Neural-network predictions for materials that may not exist:

Crystal & Space group & Case & Theory & Remark & Result \\
\hline
a-B30C38N32 (at.%, ρ = 3.153 g/cm³) & - & - & ML-r2SCAN+rVV10 & a learned potential made the glass & tensile modulus 586 GPa \\
a-ZrO2–Y2O3–Lu2O3 (71.8 mol% ZrO2, 18.6 mol% Y2O3, 9.6 mol% Lu2O3) & - & - & ML-r2SCAN+rVV10 & a learned potential made the glass & formation energy per atom -3.76 eV per atom \\
hexagonal ZnO(11-20)/β-ThCl4(101) stack & - & - & ML-r2SCAN+rVV10 with HSE06 band edges & - & barrier height for holes going from ZnO to ThCl4 0.71 eV \\
cubic ZnSe(110)/tetragonal K2PdCl4(100) stack & - & - & ML-r2SCAN+rVV10 with HSE06 band edges & - & barrier height for holes going from ZnSe to K2PdCl4 0.20 eV \\
Ga8AlBe3ScNd6O27 & P-42_1m & - & ML-r²SCAN & - & bulk elastic modulus 168 GPa \\
Si0.3125Ge0.625Sn0.0625/SiGe (Ge content 75%) heterojunction on a (110) Ge substrate & - & - & ML-HSE06+SOC & this method failed a lab check & barrier height for electrons going from Si0.3125Ge0.625Sn0.0625 to Si0.25Ge0.75 0.00 eV \\
rubidium uranium bismuth oxide (Rb15U2BiO18) & P2_1 & - & ML-r2SCANh & - & electronic contribution to the dielectric constant 2.88 \\
Cu4Ga3In2ScY3 & Cmcm & - & ML-r²SCAN & - & estimated E_gap 0.00 eV \\
GaN(000-1)/ScGa interface & - & - & ML-r²SCAN & - & interface energy E_int -0.05 J/m2 \\
W6NiCoSm2C2 & Pmm2 & - & ML-r²SCAN & - & bulk resistivity at room temperature 73 uOhm cm \\
a-P22Te23Se22S33 (at.%) & - & - & ML-r2SCAN+rVV10 & a learned potential made the glass & mass per unit volume 3.66 g cm⁻³ \\
Ba4Y6O13 & Iba2 & - & ML-r²SCAN & - & electronic contribution to the dielectric constant 3.83 \\
MgY6Si2O14 & P3 & - & ML-r²SCAN & - & static dielectric constant κ 16.0 \\
interface between K(110) and Sn-terminated CaSnO3(010) (orthorhombic perovskite structure) & - & - & ML-r2SCAN+rVV10 with HSE06 band edges & - & n-type SBH 0.30 eV \\
monolayer SnO on HfTe2 & - & - & ML-r2SCAN+rVV10 & - & ideal work of separation (unrelaxed) 0.20 J/m2 \\
CdPbTeO6(03-32) & P321 & - & ML-r²SCAN & - & ionization potential 7.09 eV \\
C6H5NS4 & P2_1/c & vacancy on the N sublattice (VN) & ML-HSE06 & further charges may be stable & acceptor ionization energy (0/−) 2.35 eV \\
a-ZrO2–MgO (80 mol% ZrO2, 20 mol% MgO) & - & - & ML-r2SCAN+rVV10 & a learned potential made the glass & tensile modulus 139 GPa \\
Sc4H9Cl3(100) & Fm-3m & - & ML-r²SCAN & - & surface energy 0.39 J/m2 \\
V3P4O16(130) & Cm & from the bulk band edges & ML-r2SCAN+U & - & ionization potential 7.32 eV \\
C15H12S4 & P21212 & - & ML-HSE06 & - & static dielectric constant κ 3.88 \\
zinc platinum oxide (Zn3PtO5) & Pmma & neutral vacancy on the Zn sublattice (VZn), Zn-rich & ML-r²SCAN & - & defect formation energy 4.49 eV \\
C4H6N7NaO2 & P21/c & - & ML-r2SCAN+rVV10 & - & m_h* 10.5 m0 \\
Rh7Cd8ZnNb4Hf28(201) & P4/mmm & - & ML-PBEsol & - & WF 3.98 eV \\